At the ML-r2SCAN with HSE06 band edges level, the Se vacancy (V$_{Se}$) in B$_{2}$SeS$_{2}$ [C2] (at the chemical potential limit most favorable to the defect) (remark: further charges may be stable) shows a formation energy for E$_{F}$ in the middle of the band gap of 3.06 eV. At the ML-r2SCAN+rVV10 with HSE06 band edges level, the Ge vacancy (V$_{Ge}$) in Ba$_{3}$GeS$_{5}$ [Pnma] (at the chemical potential limit most favorable to the defect) (remark: further charges may be stable) shows a formation energy for E$_{F}$ in the middle of the band gap of 1.32 eV. At the ML-r2SCAN+rVV10 with HSE06 band edges level, interstitial Na (Na$_{i}$) in KBeAs [P6$_{3}$/mmc] (at the chemical potential limit most favorable to the defect) (remark: further charges may be stable) shows a formation energy for E$_{F}$ in the middle of the band gap of 1.67 eV. According to ML-r2SCAN+rVV10 with HSE06 band edges, a Ba antisite on the Mg site (Ba$_{Mg}$) in BaMgSe$_{2}$ [Pnma] (at the chemical potential limit most favorable to the defect) (remark: further charges may be stable) has a formation energy for E$_{F}$ in the middle of the band gap of 1.43 eV. According to ML-r2SCAN with HSE06 band edges, N substituting for O (N$_{O}$) in YGa$_{3}$(BO$_{3}$)$_{4}$ (yttrium gallium borate) [R32] (at the chemical potential limit most favorable to the defect) (remark: further charges may be stable) has a formation energy for E$_{F}$ in the middle of the band gap of 2.15 eV. According to ML-r2SCAN with HSE06 band edges, an As interstitial (As$_{i}$) in Ca$_{3}$CdSi$_{2}$As$_{6}$ [Pmn2$_{1}$] (at the chemical potential limit most favorable to the defect) (remark: further charges may be stable) has a formation energy for E$_{F}$ in the middle of the band gap of 1.42 eV. At the ML model of the study of a defect (r2SCAN+rVV10, against HSE06's band edges, with one trapped carrier's self-interaction removed) level, Li substituting for Be (Li$_{Be}$) in CdBeSiS$_{4}$ [I-4] (remark: further charges may be stable) shows a defect formation energy at mid-gap under the most favorable growth conditions of 0.03 eV. At the ML-r2SCAN with HSE06 band edges level, Tl substituting for Pb (Tl$_{Pb}$) in ordered PbHg$_{0.5}$Zn$_{0.5}$S$_{2}$ [I-42m] (at the chemical potential limit most favorable to the defect) (remark: further charges may be stable) shows a formation energy for E$_{F}$ in the middle of the band gap of -0.08 eV. At the ML model of the study of a defect (r2SCAN, against HSE06's band edges) level, Ti substituting for Ta (Ti$_{Ta}$) in orthorhombic bismuth tantalate (remark: further charges may be stable) shows a defect formation energy at mid-gap under the most favorable growth conditions of 0.15 eV. According to an ML model of the study of a defect (r2SCAN, against HSE06's band edges), P substituting for S (P$_{S}$) in spinel AgIn$_{5}$S$_{8}$ (remark: further charges may be stable) has a defect formation energy at mid-gap under the most favorable growth conditions of 1.30 eV. At the ML-r2SCAN with HSE06 band edges level, Sm on Ba's site in Ba2VN3 [Cmce] (in the growth that favours it most) (remark: further charges may be stable) shows a formation energy for E$_{F}$ in the middle of the band gap of -0.41 eV. At the ML-r2SCAN with HSE06 band edges level, Te on P's site in Al2AsP [P-4m2] (in the growth that favours it most) (remark: further charges may be stable) shows a formation energy for E$_{F}$ in the middle of the band gap of 0.07 eV. At the ML-r2SCAN with HSE06 band edges level, an O interstitial (O$_{i}$) in DyVO$_{4}$ (dysprosium vanadate) [Pm] (at the chemical potential limit most favorable to the defect) (remark: further charges may be stable) shows a formation energy for E$_{F}$ in the middle of the band gap of 2.58 eV. According to ML-r2SCAN with HSE06 band edges, an O interstitial (O$_{i}$) in Gd$_{2}$W$_{2}$O$_{9}$ [P-1] (at the chemical potential limit most favorable to the defect) (remark: further charges may be stable) has a formation energy for E$_{F}$ in the middle of the band gap of 2.48 eV. At the ML model of the study of a defect (r2SCAN, against HSE06's band edges) level, Ag on Mg's site in BeMgGe2As4 [I-42m] (remark: further charges may be stable) shows a defect formation energy at mid-gap under the most favorable growth conditions of 0.90 eV. According to ML-r2SCAN with HSE06 band edges, Cl on O's site in NiNb2O6 [C2/c] (in the growth that favours it most) (remark: further charges may be stable) has a formation energy for E$_{F}$ in the middle of the band gap of 0.64 eV. According to an ML model of the study of a defect (r2SCAN, against HSE06's band edges), vanadium substituting for Ta in lithiotantite (LiTa$_{3}$O$_{8}$) (remark: further charges may be stable) has a defect formation energy at mid-gap under the most favorable growth conditions of 0.73 eV. According to ML-r2SCAN with HSE06 band edges, Mn on Ca's site in Ca3Cu2Zn2As4 [P-3m1] (in the growth that favours it most) (remark: further charges may be stable) has a formation energy for E$_{F}$ in the middle of the band gap of 0.52 eV. At the ML-r2SCAN+rVV10 with HSE06 band edges level, the Sr vacancy (V$_{Sr}$) in Ba$_{2}$SrAl$_{2}$As$_{4}$ [C2/m] (at the chemical potential limit most favorable to the defect) (remark: further charges may be stable) shows a formation energy for E$_{F}$ in the middle of the band gap of 2.01 eV. According to ML-r2SCAN with HSE06 band edges, a N interstitial (N$_{i}$) in Zr$_{3}$O$_{3}$N$_{2}$ [Cm] (at the chemical potential limit most favorable to the defect) (remark: further charges may be stable) has a formation energy for E$_{F}$ in the middle of the band gap of 3.08 eV. At the ML-r2SCAN+rVV10 with HSE06 band edges level, the Te vacancy (V$_{Te}$) in WTe$_{8}$Se$_{7}$O$_{32}$ [P1] (at the chemical potential limit most favorable to the defect) (remark: further charges may be stable) shows a formation energy for E$_{F}$ in the middle of the band gap of 2.39 eV. According to an ML model of the study of a defect (r2SCAN, against HSE06's band edges), interstitial Ag (Ag$_{i}$) in InBO$_{3}$ (indium borate) [C2] (remark: further charges may be stable) has a defect formation energy at mid-gap under the most favorable growth conditions of 2.91 eV. At the ML model of the study of a defect (r2SCAN, against HSE06's band edges) level, interstitial F (F$_{i}$) in ordered GaSb$_{0.125}$As$_{0.875}$ [F-43m] (remark: further charges may be stable) shows a defect formation energy at mid-gap under the most favorable growth conditions of 1.22 eV. According to ML-r2SCAN with HSE06 band edges, Pb substituting for Bi (Pb$_{Bi}$) in Bi$_{4}$V$_{2}$O$_{11}$ [P-1] (at the chemical potential limit most favorable to the defect) (remark: further charges may be stable) has a formation energy for E$_{F}$ in the middle of the band gap of 0.42 eV.